Q: What does ML-HSE06 give for the (0001) surface plane of Cu$_{3}$Hf$_{7}$O$_{19}$ in P6$_{3}$/m, No. 176 (from the bulk band edges)?
A: The electron affinity is 6.1 eV.

Task: estimate the ML-r2SCAN result for the (021) surface plane of Mg$_{2}$V$_{2}$O$_{7}$ in C2/m, No. 12 (from the bulk band edges).
Answer: electron affinity 5.5 eV

Task: estimate the ML-r2SCAN result for the (11$\bar{4}$) surface plane of Te$_{10}$Hg$_{3}$Zn$_{2}$Sn$_{5}$S$_{20}$ in C2, No. 5 (from the bulk band edges).
Answer: electron affinity 4.7 eV

Task: estimate the ML-r2SCAN result for the (10-1) surface of Ba2MgO3 in C2/c (from the bulk band edges).
Answer: electron affinity -0.4 eV

Q: What does ML-r2SCAN give for the (33$\bar{1}$) surface plane of AgGaSeS in Cc, No. 9 (from the bulk band edges)?
A: The electron affinity is 4.6 eV.

Q: What does ML-HSE06 give for the (001) surface of CdSiO3 in P-1 (from the bulk band edges)?
A: The electron affinity is 3.7 eV.

Q: What does ML-HSE06 give for the (010) surface plane of YWAs$_{4}$ in Pbam, No. 55 (from the bulk band edges)?
A: The electron affinity is 4.2 eV.

Task: estimate the ML-HSE06 result for the (201) surface of MgSi2O5 in Pbam (from the bulk band edges).
Answer: electron affinity 1.2 eV

Task: estimate the ML-HSE06 result for the (001) surface plane of Ba$_{2}$TiVS$_{6}$ in C2/m, No. 12 (from the bulk band edges).
Answer: electron affinity 4.2 eV

Task: estimate the ML-r2SCAN result for the (10$\bar{1}$) surface plane of Sr$_{5}$Ca$_{15}$Ta$_{8}$O$_{40}$ in P$\bar{1}$, No. 2 (from the bulk band edges).
Answer: electron affinity 1.2 eV

Task: estimate the ML-r²SCAN+rVV10 result for the (101) surface plane of Ca$_{3}$Al$_{2}$As$_{4}$ in C2/c, No. 15 (from the bulk band edges).
Answer: electron affinity 2.5 eV

Q: What does ML-r²SCAN+rVV10 give for the (120) surface plane of Ga$_{2}$Se$_{3}$ in Imm2, No. 44 (from the bulk band edges)?
A: The electron affinity is 4.6 eV.

Q: What does ML-HSE06 give for the (0001) surface of In6WO12 in R-3 (from the bulk band edges)?
A: The electron affinity is 4.3 eV.

Task: estimate the ML-r2SCAN result for the (02$\bar{2}$1) surface plane of Ni$_{4}$SnO$_{6}$ in R$\bar{3}$c, No. 167 (from the bulk band edges).
Answer: electron affinity 3.5 eV

Q: What does ML-r²SCAN+U give for the (100) surface of BaZrSc3F15 in I-4 (from the bulk band edges)?
A: The electron affinity is 3.2 eV.

Task: estimate the ML-r²SCAN+rVV10 result for the (111) surface of C17H15N3O4S in P-1 (from the bulk band edges).
Answer: electron affinity 3.7 eV

Task: estimate the ML-HSE06 result for the (11$\bar{2}$0) surface plane of K$_{6}$NpO$_{6}$ in R$\bar{3}$, No. 148 (from the bulk band edges).
Answer: electron affinity -0.2 eV

Task: estimate the ML-r2SCAN result for the (103) surface of Rb2CdSiTe4 in I-42m (from the bulk band edges).
Answer: electron affinity 2.4 eV

Q: What does ML-r2SCAN give for the (101) surface plane of Cu$_{2}$GaAlS$_{4}$ in I$\bar{4}$, No. 82 (from the bulk band edges)?
A: The electron affinity is 3.7 eV.

Task: estimate the ML-r2SCAN result for the (10$\bar{1}$0) surface plane of LaAlWO$_{6}$ in P$\bar{3}$1c, No. 163 (from the bulk band edges).
Answer: electron affinity 3.5 eV

Task: estimate the ML-r²SCAN+rVV10 result for the (001) surface plane of KSnS$_{3}$ in P$\bar{1}$, No. 2 (from the bulk band edges).
Answer: electron affinity 3.1 eV

Q: What does ML-r2SCAN give for the (10$\bar{1}$0) surface plane of Sr$_{3}$Ta$_{6}$Si$_{4}$O$_{26}$ in P$\bar{6}$2m, No. 189 (from the bulk band edges)?
A: The electron affinity is 4.5 eV.

Q: What does ML-HSE06 give for the (110) surface plane of Sc$_{2}$TcO$_{5}$ in C2/c, No. 15 (from the bulk band edges)?
A: The electron affinity is 3.4 eV.

Task: estimate the ML-r²SCAN+U result for the (10-11) surface of InCoF6 in R-3 (from the bulk band edges).
Answer: electron affinity 7.5 eV

Q: What does ML-r²SCAN+rVV10 give for the (100) surface plane of LaSb$_{2}$ in C2, No. 5 (from the bulk band edges)?
A: The electron affinity is 3.7 eV.

Q: What does ML-r2SCAN give for the (121) surface plane of LiZn(SO$_{4}$)Br in Pnma, No. 62 (from the bulk band edges)?
A: The electron affinity is 3.0 eV.

Q: What does ML-r²SCAN+rVV10 give for the (10-1) surface of NiH34C36O5 in P-1 (from the bulk band edges)?
A: The electron affinity is 3.0 eV.

Task: estimate the ML-r2SCAN result for the (11$\bar{1}$) surface plane of Cs$_{4}$MgCd$_{5}$Te$_{2}$S$_{6}$ in P2$_{1}$, No. 4 (from the bulk band edges).
Answer: electron affinity 2.5 eV

Task: estimate the ML-r²SCAN+rVV10 result for the (20$\bar{3}$) surface plane of CaBe$_{2}$Al$_{12}$Se$_{21}$ in Cc, No. 9 (from the bulk band edges).
Answer: electron affinity 3.6 eV

Task: estimate the ML-HSE06 result for the (21-30) surface of Cs6AsPS8 in P31m (from the bulk band edges).
Answer: electron affinity 1.4 eV

Task: estimate the ML-r2SCAN result for the (1$\bar{1}$0) surface plane of La$_{5}$ThNbO$_{12}$ in P1, No. 1 (from the bulk band edges).
Answer: electron affinity 1.8 eV

Q: What does ML-HSE06 give for the (10$\bar{1}$0) surface plane of Sc$_{2}$V$_{4}$O$_{9}$ in P$\bar{3}$c1, No. 165 (from the bulk band edges)?
A: The electron affinity is 2.9 eV.